README: all listed values are machine-learned estimates of what the stated method would give and should not be cited as calculations or measurements. Some random noise has been added.

In the surrogate r²SCAN description of a film of CuPd(110) on MgF2(101) with a sheet density of 1.1e15 Mn atoms per cm² at the interface (remark: not checked against measurements), the work of separation (relaxed, with the impurity staying on whichever surface gives the lower energy) is 0.7 J m-2.
Surrogate r²SCAN | the K(110)/rock salt-structured TaN(110) junction incorporating 4.1 F atoms per square nanometre (remark: not checked against measurements) | work of adhesion (energy per area to part the interface into relaxed surfaces, leaving the impurity where the energy is lower) | 0.87 J m-2
The surrogate HSE data give the E_bind (energy cost of separating the pair) for neutral defects for nickel replacing germanium complexed with a gold interstitial in zinc-blende Si0.5Ge0.5 (ordered alloy phase) as 2.27 eV.
With the surrogate r²SCAN functional, the bulk-to-interface segregation energy for substitutional Ge at the interface of VGe2 (CrSi2 type) on Si(111) (remark: an idealized interface) works out to 0.2 eV.
For an overlayer of Ni(001) on TiN(001) with O at 2.5 atoms per nm² at the buried interface (remark: not checked against measurements), the interfacial work of separation expected from surrogate r²SCAN is about 1.5 J m-2.
Using surrogate r²SCAN, we find that the relaxed separation work (lower of the values for leaving the impurity on the film or on the substrate) for the W(110)/B-terminated Mo2B(001) interface after the addition of S impurities at 3.3e14 cm⁻² (remark: not checked against measurements) is 1.78 J m-2.
The relaxed interfacial work of separation obtained with surrogate r2SCAN+rVV10 for the Pd(001)-on-YTaO4(010) interface carrying O impurities at 1.1e15 cm⁻² (remark: this method failed a lab check: a work of adhesion's change between two substrates) is 0.5 J m-2.
The surrogate HSE data give the binding energy E_b (neutral pair from neutral constituents, energy cost of separating the pair) for Cd on Si's site next to interstitial Co in diamond cubic Si (Fd-3m) as 1.5 eV.
Surrogate HSE E_bind for neutral defects (positive if bound) for vanadium on Si's site next to Zn on N's site in Si2N2O (Cmc21): 5.0 eV.
